Estimates for ideal, clean interfaces

formula & theory & remark & W$_{sep}$ [J/m2] \\
\hline
P-3m1 La2O2Se(0001) on I41/amd CaCrO4(100) & estimated r2SCAN+rVV10 & - & 0.89 \\
tetragonal SrGa$_{4}$(112) on rhombohedral KNdS$_{2}$(10-14) & estimated r2SCAN+rVV10 & this method failed a lab check: work of separation & 0.76 \\
AgMg(110)/N-terminated Ti$_{3}$AlN(111) (antiperovskite structure) interface & estimated r2SCAN+rVV10 & this method has passed no lab check, and failed one on pairs that react & 2.21 \\
Rh(001)/Al-terminated AlB$_{2}$(0001) (aluminium diboride structure) interface & estimated r2SCAN+rVV10 & this method has passed no lab check, and failed one on pairs that react & 5.87 \\
hexagonal Ti(0001) on cubic Li$_{2}$S(111) & estimated r2SCAN+rVV10 & this method failed a lab check: work of separation & 0.92 \\
kesterite Cu$_{2}$ZnSnS$_{4}$(001) on tetragonal Ba$_{3}$SiO$_{5}$(110) & estimated r2SCAN+rVV10 & - & 1.5 \\
hexagonal Ru$_{7}$B$_{3}$(0001) on bcc W(111) & estimated r2SCAN+rVV10 & - & 5.71 \\
orthorhombic CaAg(111) on cubic K$_{2}$SnCl$_{6}$(110) & estimated r2SCAN+rVV10 & this method failed a lab check: work of separation & 1.48 \\
P-3m1 CaZn2P2(10-11) on R-3m RbNdSe2(10-14) & estimated r2SCAN+rVV10 & - & 0.51 \\
Fd-3m PrPt2(100) on I-42m Cu2CdSiTe4(001) & estimated r2SCAN+rVV10 & this method failed a lab check: work of separation & 1.71 \\
monoclinic Pt$_{5}$Se$_{4}$(001) on marcasite-type CuSe$_{2}$(001) & estimated r2SCAN+rVV10 & - & 0.71 \\
orthorhombic Pb$_{3}$O$_{4}$(110) on cubic InP(110) & estimated r2SCAN+rVV10 & - & 0.57 \\